ML estimates for possibly hypothetical materials (not first-principles results):

According to ML-r2SCAN+rVV10 with HSE06 band edges, the interface between tungsten(110) and barium tungstate (101) has an electron barrier height of 1.73 eV.
At the ML-r2SCAN+rVV10 level, tin(101)/palladium disulfide monolayer shows a work of separation without relaxation of 0.43 J/m2.
According to ML-r2SCAN, Hf$_{16}$C$_5$N$_3$ (R$\bar{3}$m) has an estimated band gap E$_g$ of 0.00 eV.
At the ML-r2SCAN+U level, Co$_3$CrO$_8$ (Cc) shows an electron band mass of 10.4 m₀.
At the ML-r2SCAN+rVV10 level, K$_6$O$_2$S (P$\bar{3}$1m) shows a bulk elastic modulus of 22.0 GPa.
According to ML-HSE06, NaK2MoF6 (Fm-3m) has an electronic contribution to the dielectric constant of 2.07.
According to ML-HSE06 + SOC, the In$_{0.1875}$Al$_{0.125}$Ga$_{0.6875}$As$_{0.5}$P$_{0.5}$/Ga$_{0.4375}$In$_{0.5625}$P interface on GaAs(001) (remark: this method failed a lab check) has a conduction band offset E$_c$(second layer) − E$_c$(first layer) of -0.11 eV.
At the ML-r2SCAN+rVV10 level, Sr$_4$P$_2$O(001) on silicon(111) (remark: this method failed a lab check) shows a work of separation of 1.48 J/m2.
According to ML-r2SCAN, Ba$_2$PdGe$_2$ (C2/m) has a plasma energy of 2.34 eV.
According to ML-r2SCAN, LuFeH$_5$ (Cmcm) (temperature: 300 K) has a κ$_{lat}$ without phonon-isotope scattering of 9.6 W/(m K).
According to ML-r2SCAN+rVV10, Fm-3m Pt(100) on F-43m BeS(110) (remark: this method failed a lab check) has a work of separation of 1.68 J/m2.
At the ML-r2SCAN+rVV10 with HSE06 band edges level, the interface between Pt$_3$Sn(111) and sodium fluoride (110) shows an electron barrier height of 3.88 eV.
According to ML-r2SCAN+rVV10, KAgPo (Pnma) has an estimated band gap E$_g$ of 0.54 eV.
According to ML-r2SCAN+rVV10, the interface between osmium(0001) and zinc aluminate (001) (remark: this method failed a lab check) has a work of separation of 1.09 J/m2.
At the ML-r2SCAN level, the a-SiO$_2$/a-HfO$_2$ heterostructure with a ternary oxide interlayer of 50 cation% Ca and 50 cation% Ga (remark: a learned potential made the glass; this method failed a lab check; the HfO2 is largely crystalline) shows a V$_t$ shift of -0.456 V.
According to ML-r2SCAN, the (Fe_Ru + Ru_Fe) defect complex in MgFeRuP$_2$ (I$\bar{4}$m2) (charge: 0) has an antisite pair formation energy (nearby sites) of -0.11 eV.